Surrogate-model predictions

| formula | theory | remark | work of separation [J/m²] |
|---|---|---|---|
| PdHg(111) (P4/mmm)/Pt(110) (Fm-3m) | estimated r2SCAN+rVV10 | - | 3.4 |
| C(0001) (P63/mmc)/MgV2O6(001) (C2/m) | estimated r2SCAN+rVV10 | this method failed a lab check: work of separation | 0.27 |
| ZrRu(100) (Pm-3m)/ZrC(100) (Fm-3m) | estimated r2SCAN+rVV10 | - | 4.66 |
| LaH2(110) (Fm-3m)/ZrW2(100) (Fd-3m) | estimated r2SCAN+rVV10 | - | 2.24 |
| Pm-3n Nb3Pt(100) on Fm-3m NdSb(100) | estimated r2SCAN+rVV10 | - | 2.29 |
| Rh(001)/α-cristobalite-type SiO2(001) | estimated r2SCAN+rVV10 | this method failed a lab check: a work of adhesion's change between two substrates | 2.19 |
| Fm-3m Rh(100) on Cmcm LaRh(001) | estimated r2SCAN+rVV10 | - | 3.81 |
| MgO(100) (Fm-3m)/MnO2(100) (P42/mnm) | estimated r2SCAN+rVV10 | - | 1.08 |
| Ta6S(001) (C2/c)/InSe(0001) (R3m) | estimated r2SCAN+rVV10 | this method failed a lab check: work of separation | 2.06 |
| P63/mmc PdTe(0001) on P6222 NbSi2(0001) | estimated r2SCAN+rVV10 | - | 3.12 |
| LiPb(11-20) (R-3m)/HfPdSn(110) (F-43m) | estimated r2SCAN+rVV10 | this method failed a lab check: work of separation | 1.81 |
| PtIn2(110) (Fm-3m)/MoTe2(001) (P21/m) | estimated r2SCAN+rVV10 | - | 0.76 |